Learned estimates of DFT results for possibly hypothetical materials (not calculations):

Compound & Symmetry & Case & Theory & Remark & Result \\
\hline
(110) orthorhombic Lu1 N1 O4 Sn2 surface & Cmcm, no. 63 & - & ML-r2SCAN meta-GGA & - & E_surf 1.01 J m-2 \\
rhombohedral NiSnO3 (nickel(II) stannate) & R3c, no. 161 & vacant tin site (VSn) & ML-r²SCAN with HSE06 band edges & further charges may be stable & trap level Et − Ev (0/+) 1.20 eV \\
amorphous As43Sb13Te38Se6 & - & - & ML-r²SCAN with HSE06's shift & a learned potential made the glass; this method failed a lab check & predicted band gap energy by the Tauc method 0.69 eV \\
orthorhombic Cu1 Pu1 S3 Tl1 & Cmcm, no. 63 & - & ML-HSE06 hybrid DFT & - & electronic contribution to the dielectric constant 7.93 \\
Ca4FeSi2O12 & P-1 & - & ML-r²SCAN+U & - & predicted energy band gap 0.97 eV \\
Sr2MgAl2Te4S4 & C2 & Mg migration by the vacancy mechanism, charge: 2, path: the easiest & ML-r²SCAN+rVV10 on a learned potential's paths & - & migration energy 0.89 eV \\
trigonal Ba8 Cs1 K3 O10 & P-3m1, no. 164 & - & ML-r²SCAN+rVV10 & - & CBM effective mass 0.70 m_0 \\
GaSb–amorphous Mg0.7Tb0.3O1.15 interface & - & - & ML-r²SCAN with hybrid band edges & a learned potential made the glass; this method failed a lab check; 4f levels left out & conduction band offset (CBO, the insulator minus the semiconductor) 1.99 eV \\
Ba12Ni9W2O36 & P1 & - & ML-HSE06 hybrid DFT & - & predicted energy band gap 2.69 eV \\
MgAl2S4 & Cmcm & neutral Mg vacancy, Mg-rich & ML-r²SCAN+rVV10 & - & E_f 5.44 eV \\
monoclinic Al1 Pt4 Te7 Zr1 & C2/m, no. 12 & - & ML-r2SCAN meta-GGA & without LO-TO splitting & top zone-centre optical mode 279 cm-1 \\
VN on H-terminated diamond(110) & - & - & ML-r²SCAN with HSE06 band edges & this method failed a lab check & Schottky barrier to the conduction band 4.91 eV \\
rhombohedral Ra2 S1 Te1 & R-3m, no. 166 & - & ML-r²SCAN+rVV10 & - & CBM effective mass 0.42 m_0 \\
amorphous Sb17Ba11Se72 & - & - & ML-r²SCAN+rVV10 & a learned potential made the glass & density (d) 4.93 g/cc \\
tetragonal Mn1 Te2 Zn1 & P-4m2, no. 115 & neutral vacant tellurium site (VTe), Te-rich & ML-r²SCAN+rVV10 & - & E_f 3.63 eV \\
monoclinic Pt2 Sc1 Se6 Tl1 & P21, no. 4 & - & ML-r²SCAN+rVV10 & - & hole effective mass mh* 0.97 m_0 \\
monoclinic BaBiO3 (barium bismuth oxide) & P21/c, no. 14 & - & ML-r2SCAN meta-GGA & - & isotope-pure κph at T = 300 K, averaged over directions (BTE, r2SCAN) 1.23 W/m·K \\
(10-1) triclinic Pd6 Pt2 Rh3 Ti4 V4 surface & P-1, no. 2 & - & ML-r2SCAN meta-GGA & - & E_surf 2.14 J m-2 \\
CoVF5 & P21/c & (010) surface & ML-r²SCAN+U & - & E_surf 0.62 J m-2 \\
orthorhombic Ag1 As2 Nd1 & Pnma, no. 62 & - & ML-r2SCAN meta-GGA & - & B0 79 GPa \\
orthorhombic PtSi(101) on cubic LaTe(100) & - & - & ML-r²SCAN+rVV10 & this method failed a lab check & ideal work of separation (W_sep) 1.89 J m-2 \\
γ-Sr2GeSe4(100)/tetragonal SrO2(001) heterojunction & - & - & ML-r²SCAN+rVV10 with HSE06 band edges & - & Ev(film) - Ev(substrate) 0.98 eV \\
hexagonal Co3 Cs1 Ge7 Th4 & P-6m2, no. 187 & - & ML-r2SCAN meta-GGA & - & B0 71 GPa \\
(110) tetragonal La1 Re1 Si1 surface & I4mm, no. 107 & - & ML-r2SCAN meta-GGA & - & E_surf 1.15 J m-2 \\